Source of all values: a machine-learned model estimating the named method's output, not calculations or measurements. Some random noise has been added.

ML-predicted r2SCAN puts the best-site segregation energy for the YRh2/silicon(001) heterointerface hosting substitutional Zn on the Si site (remark: an idealized interface) at about -1.9 eV.
As for thallium(0001) in contact with titanium carbide (001) across an interface containing 10.0 O atoms per square nanometre (remark: this method has passed no lab check, and failed one on pairs that react), the separation energy per unit area (after relaxation, impurity kept on the side that minimizes the energy) with ML-predicted r2SCAN+rVV10 comes out at 0.8 J/m2.
Based on ML-predicted r2SCAN+rVV10, the relaxed separation work for an interface holding B at an areal density of 12.6 nm^-2 between cobalt(0001) and corundum-type indium oxide (01-12) (remark: this method failed a lab check: a work of adhesion's change between two substrates) is estimated at 2.2 J/m2.
The ML-predicted r2SCAN+rVV10 result for the work of separation (relaxed separated slabs minus the joined interface, per unit area, with the impurity on its preferred side) of tungsten(110) on Ti-terminated pentatitanium trisilicide (0001) with 1.0e15 B atoms per square centimetre between them (remark: this method has passed no lab check, and failed one on pairs that react) is 5.3 J/m2.
Modelling In on a host lattice site at an interface site in the beryllium (hcp)/germanium(111) stack (remark: an idealized interface) with ML-predicted r2SCAN, one finds that the interfacial dopant segregation energy is 0.3 eV.
[ML-predicted HSE06] The binding energy (positive if they attract) (between neutral defects) for the vacancy-Ga pair ($\mathrm{V_{N}}$–$\mathrm{Ga_{N}}$) in sinoite (disilicon dinitride oxide) is 2.5 eV.
ML-predicted HSE06 predicts the binding energy (positive if they attract) (between neutral defects) for an oxygen–vacancy defect pair (Oᵢ–V_Cd) in CdTe to be 0.82 eV.
For the bismuth(0001)/MoN-terminated molybdenum mononitride (11-20) stack with Cl at 0.57 monolayer coverage between the layers (remark: not checked against measurements), ML-predicted r2SCAN gives the relaxed film-substrate work of separation as 0.1 J/m2.
Turning to a Co–La defect pair (Co_{i}–La_{Si}) in zinc-blende SiGe (F-43m, #216, atomically ordered alloy), the ML-predicted HSE06 E_b (neutral defects, positive means attraction) amounts to 2.04 eV.
Next is palladium(001) on yttrium orthosilicate (-111) with Cr at an areal density of 6.6 nm^-2 where the two meet (remark: this method failed a lab check: a work of adhesion's change between two substrates), where ML-predicted r2SCAN+rVV10 puts the relaxed work of adhesion at about 1.8 J/m2.
The ML-predicted HSE06 prediction for the binding energy (neutral pair from neutral constituents, positive if bound) of an aluminum interstitial adjacent to hydrogen at the oxygen position in cuprite (cuprous oxide) is 2.0 eV.
For the Zn interstitial at the interface that silicon(110) forms with PdCu3 (remark: an idealized interface), we find the ML-predicted r2SCAN interface segregation energy to be about -1.74 eV.
With the ML-predicted HSE06 functional, the pairing energy (energy cost of separating the pair) for neutral defects for a defect pair of C on a lattice site and a Ni interstitial defect in Si-I works out to 0.12 eV.
The ML-predicted r2SCAN prediction for the interfacial work of separation of silver(111) bonded to rutile-type germanium dioxide (101) with 1/3 ML of S in between (remark: not checked against measurements) is 0.2 J/m2.
We consider the tellurium–hydrogen complex (Te_O–Hᵢ) in baddeleyite (zirconium oxide), for which the ML-predicted HSE06 binding energy (positive if they attract) (between neutral defects) is -0.2 eV.
What does ML-predicted HSE06 give for the E_bind (positive means attraction) for neutral defects of the Nb_i-Hf_Si associate in elemental silicon? about 1.3 eV.
Note on chromium(110) in contact with vanadium carbide (001) across an interface containing 13.0 atoms of Cl per square nanometre (remark: not checked against measurements): relaxed work of separation with ML-predicted r2SCAN is 0.33 J/m2.
